Predictions of a model fitted to DFT for possibly hypothetical materials

ML-r2SCAN+rVV10 run on Al(100)–TiS3 monolayer interface finished: unrelaxed separation energy per unit area = 2.4 J/m^2
ML-r2SCAN+rVV10 run on monolayer SnO on Co(10-10) finished: unrelaxed separation energy per unit area = 1.6 J/m^2
ML-r2SCAN+rVV10 run on VN(100)–GaS monolayer interface finished: unrelaxed separation energy per unit area = 0.5 J/m^2
ML-r2SCAN+rVV10 run on Sb(0001)–PtSe2 monolayer interface finished: unrelaxed separation energy per unit area = 0.3 J/m^2
ML-r2SCAN+rVV10 run on CoSi2(111)–BiOI monolayer interface finished: unrelaxed separation energy per unit area = 0.3 J/m^2
ML-r2SCAN+rVV10 run on Zr(0001)–PtTe2 monolayer interface finished: unrelaxed separation energy per unit area = 2.2 J/m^2
ML-r2SCAN+rVV10 run on TiC(100)–ZrNCl monolayer interface finished: unrelaxed separation energy per unit area = 0.4 J/m^2
ML-r2SCAN+rVV10 run on TaC(100)–SnSe2 monolayer interface finished: unrelaxed separation energy per unit area = 1.2 J/m^2
ML-r2SCAN+rVV10 run on monolayer PtSe2 on NbC(100) finished: unrelaxed separation energy per unit area = 1.0 J/m^2
ML-r2SCAN+rVV10 run on Ir(100)–MoSe2 monolayer interface finished: unrelaxed separation energy per unit area = 1.5 J/m^2
ML-r2SCAN+rVV10 run on Rh(111)–WSSe monolayer (S side down) interface finished: unrelaxed separation energy per unit area = 1.4 J/m^2
ML-r2SCAN+rVV10 run on NiSi2(111)–PtTe2 monolayer interface finished: unrelaxed separation energy per unit area = 0.8 J/m^2
ML-r2SCAN+rVV10 run on Au(100)–PdS2 monolayer interface finished: unrelaxed separation energy per unit area = 0.8 J/m^2
ML-r2SCAN+rVV10 run on NbS2–SnSe monolayer interface finished: unrelaxed separation energy per unit area = 0.5 J/m^2
ML-r2SCAN+rVV10 run on monolayer WS2 on Ag(100) finished: unrelaxed separation energy per unit area = 0.7 J/m^2
ML-r2SCAN+rVV10 run on Pd(110)–Bi2Se3 monolayer interface finished: unrelaxed separation energy per unit area = 2.3 J/m^2
ML-r2SCAN+rVV10 run on Ta2Se–ZrSe2 monolayer interface finished: unrelaxed separation energy per unit area = 0.4 J/m^2
ML-r2SCAN+rVV10 run on monolayer PtTe2 on Co(0001) finished: unrelaxed separation energy per unit area = 1.5 J/m^2
ML-r2SCAN+rVV10 run on VTe2–BiOBr monolayer interface finished: unrelaxed separation energy per unit area = 0.2 J/m^2
ML-r2SCAN+rVV10 run on Pd(100)–WSSe monolayer (Se side down) interface finished: unrelaxed separation energy per unit area = 1.3 J/m^2
ML-r2SCAN+rVV10 run on NiAl(110)–PtS2 monolayer interface finished: unrelaxed separation energy per unit area = 1.4 J/m^2
ML-r2SCAN+rVV10 run on Pd(110)–Bi2Te3 monolayer interface finished: unrelaxed separation energy per unit area = 2.6 J/m^2
ML-r2SCAN+rVV10 run on monolayer Sb2Te3 on NiSi2(110) finished: unrelaxed separation energy per unit area = 0.6 J/m^2
ML-r2SCAN+rVV10 run on Mo(111)–antimonene monolayer interface finished: unrelaxed separation energy per unit area = 4.1 J/m^2